These calculated values have been blurred a little, so none is exact

[approximate HSE06] Si-I, C–H complex (C(Si)–H(i)): binding energy (positive if they attract) (Fermi level at the conduction band's bottom) = 0.96 eV
[approximate HSE06] ordered Hf0.5Zr0.5O2 (space group #7), La–W complex (La(Zr)–W(Hf)), an ordered alloy: binding energy (positive if they attract) (La_Zr(-1) + W_Hf(+1) → La_Zr–W_Hf(0)) = 0.55 eV